At the ML-r2SCAN+rVV10 with HSE06 band edges level, the GeS(001) [Pnma]/HfSe<sub>3</sub>(001) [P2<sub>1</sub>/m] interface shows a valence offset (film less substrate) of 0.37 eV.

According to ML-r2SCAN+rVV10 with HSE06 band edges, F-43m ScPtSb(110) on F-43m YNiBi(110) has a valence offset (film less substrate) of 0.23 eV.

At the ML-r2SCAN+rVV10 with HSE06 band edges level, I23 Bi12SiO20(100) on I41/a CaZnF4(112) shows a valence offset (film less substrate) of 2.86 eV.

According to ML-r2SCAN+rVV10 with HSE06 band edges, the HfSiO<sub>4</sub>(100) [I4<sub>1</sub>/amd]/HfS<sub>2</sub>(0001) [P-3m1] interface has a valence offset (film less substrate) of -2.25 eV.

According to ML-r2SCAN+rVV10 with HSE06 band edges, the MgGeAs<sub>2</sub>(001) [I-42d]/SnF<sub>4</sub>(001) [I4/mmm] interface has a valence offset (film less substrate) of 4.89 eV.

At the ML-r2SCAN+rVV10 with HSE06 band edges level, the GaSb(110) [F-43m]/AlInN<sub>2</sub>(100) [Pmc2<sub>1</sub>] [wurtzite (11-20)] interface shows a valence offset (film less substrate) of 1.71 eV.

At the ML-r2SCAN+rVV10 with HSE06 band edges level, the Ba<sub>2</sub>TiO<sub>4</sub>(001) [P2<sub>1</sub>/c]/NaF(100) [Fm-3m] interface shows a valence offset (film less substrate) of 2.88 eV.

At the ML-r2SCAN+rVV10 with HSE06 band edges level, the Ag<sub>3</sub>PS<sub>4</sub>(010) [Pmn2<sub>1</sub>]/ZnS(111)B [F-43m] interface, coincidence cell 2 shows a valence offset (film less substrate) of 0.22 eV.